Machine-learning estimates, not calculations

- cubic ZrC(100) on a cubic ZrMo₂(100) substrate: ML-r2SCAN+rVV10 interfacial work of separation 3.44 J m⁻²
- hexagonal LaCu₂(101̄1) on a cubic HoHg(111) substrate: ML-r2SCAN+rVV10 interfacial work of separation 2.18 J m⁻²
- W(100) (Im3̄m) on a tetragonal PdHg(110) substrate: ML-r2SCAN+rVV10 interfacial work of separation 3.29 J m⁻²
- F-43m AlP(110) on R-3m NaErS2(10-11): ML-r2SCAN+rVV10 interfacial work of separation 0.75 J m⁻²
- tetragonal CuGaTe₂(110) on a rhombohedral RbSmSe₂(0001) substrate: ML-r2SCAN+rVV10 interfacial work of separation 0.24 J m⁻²
- I4/mcm Ta2Ni(101) on Cmcm InI(010): ML-r2SCAN+rVV10 (remark: this method failed a lab check: work of separation) interfacial work of separation 2.25 J m⁻²
- Fm-3m ThSe(100) on P-421m BaS3(100): ML-r2SCAN+rVV10 (remark: this method failed a lab check: work of separation) interfacial work of separation 2 J m⁻²
- Fm-3m LaMg3(110) on Pm-3m VIr3(110): ML-r2SCAN+rVV10 interfacial work of separation 3.99 J m⁻²
- trigonal CaMg₂N₂(101̄1) on a rhombohedral RbPrSe₂(101̄1) substrate: ML-r2SCAN+rVV10 interfacial work of separation 0.43 J m⁻²
- Cmcm YGe(010) on P-3c1 Mg4Nb2O9(0001): ML-r2SCAN+rVV10 (remark: this method failed a lab check: work of separation) interfacial work of separation 1.28 J m⁻²
- P63/mmc Ti(0001) on Fd-3m LuRh2(100): ML-r2SCAN+rVV10 interfacial work of separation 4.68 J m⁻²
- tetragonal VNi₃(001) on an orthorhombic Sr₃GeO(010) substrate: ML-r2SCAN+rVV10 (remark: this method failed a lab check: work of separation) interfacial work of separation 1.78 J m⁻²